Note: every value here is a machine-learned estimate of the named method's result; none was calculated or measured. Some random noise has been added.

Based on estimated HSE06, the defect-defect binding energy for the first-neighbour pair formed by the O-on-Si substitution and an empty Si lattice site in SiGe, ordered as zinc blende (the real alloy is random) (remark: all defects neutral) is estimated at 1.4 eV.
At the estimated HSE06 level, the pairwise binding energy for an interstitial Cu atom with one Co atom in an interstitial position as its nearest neighbour in SiGe (remark: all defects neutral) is 0.68 eV.
With estimated HSE06, the binding energy (drop in energy from two distant neutral defects to one neutral pair) for the first-neighbour pair formed by an interstitial B atom and a single S interstitial in germanium is about 1.3 eV.
Based on estimated HSE06, the stepwise interstitial binding energy for the vacancy-dopant cluster Te3V in Ge (Fd-3m) after capturing a single W interstitial (remark: all defects neutral) is estimated at 1.56 eV.
For the neutral-interstitial binding energy of the S_i defect added to a dopant-vacancy complex of composition Te2V in Ge, estimated HSE06 yields about 2.0 eV.
For the nearest-neighbour pair of Nb at a site normally held by Si and Li at a site normally held by Si in Si, the estimated HSE06 binding energy (cost of moving the two defects far apart, all species neutral) is about 3.3 eV.
Entry for Mn at an interstitial site added to the dopant-decorated vacancy C2V in Ge (Fd-3m): estimated HSE06 trapping energy (energy released when the neutral cluster binds one more neutral interstitial) = 4.8 eV.
